Estimates for ideal, clean interfaces

crystal  theory  remark  result
cubic ScPt3(111) deposited on SiO2(101) [I-42d]  surrogate r²SCAN+rVV10  this method failed a lab check: work of separation  interface separation energy 2.28 J/m2
Al-terminated γ-LiAlO2-type LiAlO2(101) covered by Rh(111)  surrogate r²SCAN+rVV10  this method failed a lab check: a work of adhesion's change between two substrates  work of interfacial separation per unit area 1.56 J/m2
hexagonal NbSe2(0001) deposited on 6H SiC(0001)A  surrogate r²SCAN+rVV10  this method failed a lab check: work of separation  interface separation energy 1.47 J/m2
mullite-type Bi2Al4O9(100) deposited on rhombohedral SrCN2(01-12)  surrogate r²SCAN+rVV10  -  interface separation energy 0.48 J/m2
D88 Ti5Si3(10-10) deposited on cubic Ta3Al2C(100)  surrogate r²SCAN+rVV10  -  interface separation energy 4.1 J/m2
cubic PtSn2(111) deposited on orthorhombic TaNi3(100)  surrogate r²SCAN+rVV10  -  interface separation energy 2.46 J/m2
cubic Ti2C(110) deposited on hexagonal Ho(0001)  surrogate r²SCAN+rVV10  -  interface separation energy 3.47 J/m2
B2 TiRe(100) deposited on cubic YH2(111)  surrogate r²SCAN+rVV10  -  interface separation energy 3.08 J/m2
cubic AlAs(110) deposited on marcasite-type OsSb2(101)  surrogate r²SCAN+rVV10  -  interface separation energy 1.38 J/m2
rhombohedral GaF3(11-20) deposited on hexagonal MoTe2(0001)  surrogate r²SCAN+rVV10  -  interface separation energy 0.33 J/m2
C2/m Pt3Si(110) on P4mm PbTiO3(100)  surrogate r²SCAN+rVV10  this method failed a lab check: work of separation  interface separation energy 1.48 J/m2
orthorhombic Fe3Al2Si4(010) deposited on hexagonal Pd2Si(10-10)  surrogate r²SCAN+rVV10  -  interface separation energy 3.51 J/m2